{"compound": "Ba₃Ag₃Ge₃Bi₃Te₄S₈", "space_group": "P2₁/c", "method": "ML-DFT-r2SCAN", "ion-clamped dielectric constant (r²SCAN)": 9.9}
{"compound": "non-crystalline La₀.₇Al₀.₁₇Y₀.₁₃O₁.₅", "method": "ML-r²SCAN with HSE06's shift", "remark": "a learned potential made the glass; this method failed a lab check", "estimated band gap energy by the Tauc method [eV]": 5.15}
{"compound": "La5Ba4Zn4", "space_group": "I4/m", "method": "ML-DFT-r2SCAN", "B0 [GPa]": 21.5}
{"compound": "CdTiAsP", "space_group": "I212121", "method": "ML-DFT-r2SCAN", "direction-averaged phonon thermal conductivity of the isotopically pure crystal at 300 K from the Boltzmann transport equation with r2SCAN [W/mK]": 5.4}
{"compound": "AgHf₂Li₃Ge₂O₁₀", "space_group": "Pm", "method": "ML-DFT-HSE06", "high-frequency relative permittivity": 3.34}
{"compound": "Ni₂Si–AlGaN₂(0001̄) interface", "method": "ML-r²SCAN with HSE06 band edges", "remark": "this method failed a lab check", "electron Schottky barrier [eV]": 1.82}
{"compound": "cristobalite-type phosphoryl nitride", "space_group": "I2₁2₁2₁", "system": "S substituting for P (S_{P})", "method": "an ML model of the study of a defect (r²SCAN, against HSE06's band edges, with one trapped carrier's self-interaction removed)", "remark": "further charges may be stable", "formation energy of the defect with the Fermi level at mid-gap, under growth conditions that favour it [eV]": 4.59}
{"compound": "bilayer Mn4Co2PdSe12", "method": "ML-r²SCAN+rVV10", "remark": "this method failed a lab check", "separation work [J m-2]": 0.424}
{"compound": "IrRhSr", "space_group": "Imma", "method": "ML-DFT-r2SCAN", "enthalpy of formation [eV per atom]": -0.34}
{"compound": "Al₂RhFe", "space_group": "Fm3̄m", "method": "ML-DFT-r2SCAN", "plasma frequency ωp [eV]": 3.84}
{"compound": "Fm-3m Au(100) on Pnma MoO3(100)", "method": "ML-r²SCAN+rVV10 with HSE06 band edges", "remark": "this method failed a lab check", "electron Schottky barrier [eV]": 0.25}
{"compound": "Si₃PCl", "space_group": "Pmn2₁", "method": "ML-DFT-r2SCAN", "B0 [GPa]": 27.6}
{"compound": "non-crystalline Ge₀.₂₉As₀.₁₆Se₀.₅₅", "method": "ML-r²SCAN with HSE06's shift", "remark": "a learned potential made the glass; this method failed a lab check", "estimated band gap energy by the Tauc method [eV]": 1.36}
{"compound": "ZnGa₂O₄(100)/BaS(100) heterojunction", "method": "ML-r²SCAN+rVV10 with HSE06 band edges", "valence-band offset (ZnGa₂O₄ minus BaS) [eV]": -2.11}
{"compound": "alpha-aluminium", "system": "dilute Mg dopant", "method": "ML-DFT-r2SCAN", "solution energy relative to the elemental solute [eV]": 0.29}
{"compound": "Al(001) on C(110) (diamond structure)", "method": "ML-r²SCAN+rVV10 with HSE06 band edges", "electron Schottky barrier [eV]": 4.14}
{"compound": "Au₁₅Pd₂Sr₂(123̄2) surface", "space_group": "R3̄m", "method": "ML-DFT-r2SCAN", "surface energy γ [J m-2]": 0.96}
{"compound": "Zn solute in Ta at 750 K", "method": "ML-DFT-r2SCAN", "segregation free energy at grain boundaries (ΔF_seg) [eV]": -0.81}
{"compound": "In₁₂YLa₃", "space_group": "P4/mmm", "method": "ML-DFT-PBEsol", "electron-phonon resistivity at 300 K [micro-ohm cm]": 19.6}
{"compound": "In0.875Ga0.125As/Al0.5625Ga0.4375As0.375Sb0.625 on InP(001)", "method": "ML-HSE06 + SOC", "remark": "this method failed a lab check", "conduction-band offset (Al₀.₅₆₂₅Ga₀.₄₃₇₅As₀.₃₇₅Sb₀.₆₂₅ minus In₀.₈₇₅Ga₀.₁₂₅As) [eV]": 1.20}
{"compound": "Fe₂Sr₂O₇(110) surface", "space_group": "Fd3̄m", "method": "ML-DFT-r2SCAN", "E_vac − EF [eV]": 4.75}
{"compound": "non-crystalline aluminum hafnium scandium oxynitride (Hf/(Al+Hf+Sc) = 0.25, Sc/(Al+Hf+Sc) = 0.08, N/(N+O) = 0.47)", "method": "ML-r²SCAN with HSE06's shift", "remark": "a learned potential made the glass; this method failed a lab check", "estimated band gap energy by the Tauc method [eV]": 3.97}
{"compound": "non-crystalline magnesium silicon oxynitride (Si/(Mg+Si) = 0.41, N/(N+O) = 0.07)", "method": "an ML model of a learned potential", "mass per unit volume [g/cm³]": 2.75}
{"compound": "RhTe₂/GaTe monolayer contact", "method": "ML-r²SCAN+rVV10", "unrelaxed work of separation W_sep [J m-2]": 0.28}